Surrogate-model predictions

With ML-r²SCAN+rVV10, we obtain for a L10 MnPt(110)/tetragonal PdHg(101) junction an ideal work of separation of 2.67 J/m^2.
Calculations on a rhombohedral Ti₅Al₂C₃(0001)/tetragonal CdSiAs₂(110) junction with ML-r²SCAN+rVV10 (remark: this method failed a lab check: work of separation) yield an ideal work of separation of 3.01 J/m^2.
With ML-r²SCAN+rVV10, we obtain for Au(111) bonded to YVO₄(110) (remark: this method failed a lab check: a work of adhesion's change between two substrates) an ideal work of separation of 0.5 J/m^2.
Calculations on a hexagonal Ti(101̄0)/cementite-type Cr₃C(011) junction with ML-r²SCAN+rVV10 yield an ideal work of separation of 5.18 J/m^2.
With ML-r²SCAN+rVV10, we obtain for a cubic SrTl(110)/tetragonal Ba₂Nb₅O₉(001) junction an ideal work of separation of 1.13 J/m^2.
Calculations on Fm-3m Ir(111) on R-3m RbDyS2(10-11) with ML-r²SCAN+rVV10 (remark: this method failed a lab check: work of separation) yield an ideal work of separation of 1.23 J/m^2.
With ML-r²SCAN+rVV10, we obtain for R-3m Cs2O(0001) on Cmcm CaSO4(100) an ideal work of separation of 0.4 J/m^2.
With ML-r²SCAN+rVV10, we obtain for a hexagonal YGa₂(101̄1)/trigonal Ag₂F(011̄1) junction an ideal work of separation of 2.05 J/m^2.
With ML-r²SCAN+rVV10, we obtain for I4/mmm MoSi2(001) on Fm-3m YSe(100) an ideal work of separation of 1.89 J/m^2.
Calculations on a rhombohedral HgIn(101̄4)/MoSi2-type TaNi₂(001) junction with ML-r²SCAN+rVV10 yield an ideal work of separation of 2.93 J/m^2.
With ML-r²SCAN+rVV10, we obtain for Cmcm ZrSi2(021) on R-3m NaInS2(10-14) (remark: this method failed a lab check: work of separation) an ideal work of separation of 0.65 J/m^2.
Calculations on an orthorhombic ScSi(001)/β-ZrMo₂O₈(201̄) junction with ML-r²SCAN+rVV10 (remark: this method failed a lab check: work of separation) yield an ideal work of separation of 2 J/m^2.
With ML-r²SCAN+rVV10, we obtain for Fm-3m CoSi2(111) on P4/mmm CoPt(100) an ideal work of separation of 3.76 J/m^2.
With ML-r²SCAN+rVV10, we obtain for an orthorhombic AuSn₄(010)/body-centered tetragonal In(001) junction an ideal work of separation of 0.83 J/m^2.
Calculations on a tetragonal TaTe₄(110)/cubic Co₂MnSi(110) junction with ML-r²SCAN+rVV10 yield an ideal work of separation of 1.58 J/m^2.
Calculations on a B2 YAg(110)/cubic InSb(110) junction with ML-r²SCAN+rVV10 (remark: this method failed a lab check: work of separation) yield an ideal work of separation of 1.65 J/m^2.
With ML-r²SCAN+rVV10, we obtain for a D022 NbGa₃(101)/cubic CdF₂(111) junction (remark: this method failed a lab check: work of separation) an ideal work of separation of 1.19 J/m^2.
Calculations on an orthorhombic YAlO₃(100)/chalcopyrite CuBS₂(101) junction with ML-r²SCAN+rVV10 yield an ideal work of separation of 1.24 J/m^2.
Calculations on a rhombohedral Ga₂O₃(0001)/monoclinic In₂Ge₂O₇(010) junction with ML-r²SCAN+rVV10 yield an ideal work of separation of 2.09 J/m^2.
Calculations on a tetragonal ZnF₂(101)/rock-salt LiF(100) junction with ML-r²SCAN+rVV10 yield an ideal work of separation of 0.54 J/m^2.
Calculations on a hexagonal Ni₃N(112̄1)/cubic PbTe(111) junction with ML-r²SCAN+rVV10 (remark: this method failed a lab check: work of separation) yield an ideal work of separation of 1.34 J/m^2.
Calculations on Pmn21 Ag3AsS4(010) on C2/c YNbO4(22-1) with ML-r²SCAN+rVV10 yield an ideal work of separation of 0.69 J/m^2.
With ML-r²SCAN+rVV10, we obtain for a cubic YH₂(111)/tetragonal InGaSb₂(112) [zincblende (110)] junction (remark: this method failed a lab check: work of separation) an ideal work of separation of 1.18 J/m^2.
With ML-r²SCAN+rVV10, we obtain for a L12 Ni₃Si(110)/rhombohedral ZnSnF₆(011̄2) junction (remark: this method failed a lab check: work of separation) an ideal work of separation of 0.87 J/m^2.